compound, theory, remark, result
Si/Si0.21875Ge0.6875Sn0.09375 on Si0.5Ge0.5(001), ML-HSE06 + spin-orbit coupling, this method failed a lab check, valence band lineup (Si measured from Si0.21875Ge0.6875Sn0.09375) -0.79 eV
HgO/In0.25Ga0.75N on GaN(10−10), ML-HSE06 + spin-orbit coupling, this method failed a lab check, valence band lineup (HgO measured from In0.25Ga0.75N) 0.20 eV
In0.3125Al0.5Ga0.1875N/In0.25Al0.625Ga0.125N on GaN(10−10), ML-HSE06 + spin-orbit coupling, this method failed a lab check, valence band lineup (In0.3125Al0.5Ga0.1875N measured from In0.25Al0.625Ga0.125N) 0.16 eV
AlSb/In0.75Al0.25As0.875Sb0.125 heterojunction on a (001) GaSb substrate, ML-HSE06 + spin-orbit coupling, this method failed a lab check, valence band lineup (AlSb measured from In0.75Al0.25As0.875Sb0.125) 0.16 eV
AlxGa1−xAs (x = 0.25)/HgxMg1−xS (x = 0.5625) heterojunction on a (001) InP substrate, ML-HSE06 + spin-orbit coupling, this method failed a lab check, valence band lineup (Al0.25Ga0.75As measured from Hg0.5625Mg0.4375S) 1.18 eV
GaAs1−xPx (x = 0.75)/AlAs1−xSbx (x = 0.1875) heterojunction on a (001) GaP substrate, ML-HSE06 + spin-orbit coupling, this method failed a lab check, valence band lineup (GaAs0.25P0.75 measured from AlAs0.8125Sb0.1875) -0.32 eV
In0.75Ga0.25As/AlAs on In0.375Al0.625As(001), ML-HSE06 + spin-orbit coupling, this method failed a lab check, valence band lineup (In0.75Ga0.25As measured from AlAs) 0.56 eV
InxGa1−xSb (x = 0.1875)/ZnSe heterojunction on a (110) GaAs substrate, ML-HSE06 + spin-orbit coupling, this method failed a lab check, valence band lineup (In0.1875Ga0.8125Sb measured from ZnSe) 2.18 eV
In0.0625Al0.6875Ga0.25N/In0.3125Al0.4375Ga0.25N heterojunction on a (0001) In0.125Al0.875N substrate, ML-HSE06 + spin-orbit coupling, this method failed a lab check, valence band lineup (In0.0625Al0.6875Ga0.25N measured from In0.3125Al0.4375Ga0.25N) -0.55 eV
ZnSe/GaAs0.9375P0.0625 on ZnSe(110), ML-HSE06 + spin-orbit coupling, this method failed a lab check, valence band lineup (ZnSe measured from GaAs0.9375P0.0625) -0.94 eV
AlAs0.1875P0.5Sb0.3125/Zn0.8125Mg0.1875S0.25Se0.75 on GaAs(110), ML-HSE06 + spin-orbit coupling, this method failed a lab check, valence band lineup (AlAs0.1875P0.5Sb0.3125 measured from Zn0.8125Mg0.1875S0.25Se0.75) 1.23 eV
AlAs1−xSbx (x = 0.25)/InxAl1−xAs (x = 0.5625) heterojunction on a (001) GaAs substrate, ML-HSE06 + spin-orbit coupling, this method failed a lab check, valence band lineup (AlAs0.75Sb0.25 measured from In0.5625Al0.4375As) 0.00 eV
In0.0625Al0.5Ga0.4375As/Al0.5Ga0.5As0.375Sb0.625 heterojunction on a (110) GaAs substrate, ML-HSE06 + spin-orbit coupling, this method failed a lab check, valence band lineup (In0.0625Al0.5Ga0.4375As measured from Al0.5Ga0.5As0.375Sb0.625) -0.87 eV
In0.375Ga0.625N/GaN on GaN(0001), ML-HSE06 + spin-orbit coupling, this method failed a lab check, valence band lineup (In0.375Ga0.625N measured from GaN) 0.43 eV
AlxGa1−xAs (x = 0.4375)/AlxGa1−xAs (x = 0.75) heterojunction on a (110) Ge substrate, ML-HSE06 + spin-orbit coupling, this method failed a lab check, valence band lineup (Al0.4375Ga0.5625As measured from Al0.75Ga0.25As) 0.19 eV
InxAl1−xAs (x = 0.4375)/InxAl1−xP (x = 0.6875) heterojunction on a (001) Ge substrate, ML-HSE06 + spin-orbit coupling, this method failed a lab check, valence band lineup (In0.4375Al0.5625As measured from In0.6875Al0.3125P) 0.41 eV
GaAs0.4375P0.5625/Al0.75Ga0.25As0.4375Sb0.5625 on ZnSe(001), ML-HSE06 + spin-orbit coupling, this method failed a lab check, valence band lineup (GaAs0.4375P0.5625 measured from Al0.75Ga0.25As0.4375Sb0.5625) -0.58 eV
ZnTe/Zn0.1875Cd0.8125Se0.9375Te0.0625 heterojunction on a (110) GaSb substrate, ML-HSE06 + spin-orbit coupling, this method failed a lab check, valence band lineup (ZnTe measured from Zn0.1875Cd0.8125Se0.9375Te0.0625) 0.69 eV
Si0.78125Ge0.125Sn0.09375/Si1−xGex (x = 0.96875) heterojunction on a (001) Si0.59375Ge0.40625 substrate, ML-HSE06 + spin-orbit coupling, this method failed a lab check, valence band lineup (Si0.78125Ge0.125Sn0.09375 measured from Si0.03125Ge0.96875) -0.51 eV
Al0.8125Ga0.1875As0.75Sb0.25/Al0.875Ga0.125As0.625Sb0.375 heterojunction on a (001) In0.625Ga0.375P substrate, ML-HSE06 + spin-orbit coupling, this method failed a lab check, valence band lineup (Al0.8125Ga0.1875As0.75Sb0.25 measured from Al0.875Ga0.125As0.625Sb0.375) -0.16 eV
GaAs1−xSbx (x = 0.4375)/InxGa1−xP (x = 0.6875) heterojunction on a (001) GaAs substrate, ML-HSE06 + spin-orbit coupling, this method failed a lab check, valence band lineup (GaAs0.5625Sb0.4375 measured from In0.6875Ga0.3125P) 0.97 eV
InAs1−xPx (x = 0.1875)/AlxGa1−xSb (x = 0.1875) heterojunction on a (001) GaSb substrate, ML-HSE06 + spin-orbit coupling, this method failed a lab check, valence band lineup (InAs0.8125P0.1875 measured from Al0.1875Ga0.8125Sb) -0.54 eV
MgS/In0.0625Al0.1875Ga0.75As0.75Sb0.25 heterojunction on a (110) In0.75Ga0.25P substrate, ML-HSE06 + spin-orbit coupling, this method failed a lab check, valence band lineup (MgS measured from In0.0625Al0.1875Ga0.75As0.75Sb0.25) -2.49 eV
InxAl1−xAs (x = 0.375)/In0.1875Al0.6875Ga0.125As heterojunction on a (110) GaP substrate, ML-HSE06 + spin-orbit coupling, this method failed a lab check, valence band lineup (In0.375Al0.625As measured from In0.1875Al0.6875Ga0.125As) 0.15 eV